Machine-learning estimates, not calculations

film of Pt2Si3 (0001) on Ru (0001) by surrogate r²SCAN+rVV10 -> work of separation 3.7 J m-2
F-43m LuNiSb(110) on C2/c Nb2O5(100) by surrogate r²SCAN+rVV10 -> work of separation 1.4 J m-2
film of cubic NbN (100) on YH2 (111) by surrogate r²SCAN+rVV10 -> work of separation 1.9 J m-2
film of Ag (100) on t-HfO2 (100) by surrogate r²SCAN+rVV10 (remark: this method failed a lab check: work of separation) -> work of separation 0.9 J m-2
film of CaTiO3 (001) on SrTa2O6 (100) by surrogate r²SCAN+rVV10 -> work of separation 2.3 J m-2
P4/mbm Mo3B2(100) on P42/mnm FeGa3(001) by surrogate r²SCAN+rVV10 (remark: this method failed a lab check: work of separation) -> work of separation 4.3 J m-2
Cmcm ZrTe5(010) on Cmce Ga(001) by surrogate r²SCAN+rVV10 -> work of separation 0.4 J m-2
Al(111) on IrO2(110) (rutile structure) by surrogate r²SCAN+rVV10 (remark: this method has passed no lab check, and failed one on pairs that react) -> work of separation 3.5 J m-2
film of TaB (001) on NbIr3 (110) by surrogate r²SCAN+rVV10 -> work of separation 5.2 J m-2
film of Lu (0001) on PdTe (0001) by surrogate r²SCAN+rVV10 -> work of separation 3.8 J m-2
film of Hf2Si (001) on YNiSb (100) by surrogate r²SCAN+rVV10 (remark: this method failed a lab check: work of separation) -> work of separation 2.9 J m-2
film of AlInAs2 (001) [zincblende (100)] on LaAsTe (001) by surrogate r²SCAN+rVV10 -> work of separation 0.8 J m-2
Au (001) on TiAl-terminated Ti3AlC (001) (antiperovskite structure) by surrogate r²SCAN+rVV10 (remark: this method has passed no lab check, and failed one on pairs that react) -> work of separation 3.2 J m-2
film of Co2MnSi (110) on FeSe2 (010) by surrogate r²SCAN+rVV10 (remark: this method failed a lab check: work of separation) -> work of separation 1.9 J m-2
film of ZnSe (110) on Ag2ZnSnS4 (001) by surrogate r²SCAN+rVV10 -> work of separation 0.4 J m-2
Na (110) on IrSi (011) (MnP structure) by surrogate r²SCAN+rVV10 (remark: this method has passed no lab check, and failed one on pairs that react) -> work of separation 1.6 J m-2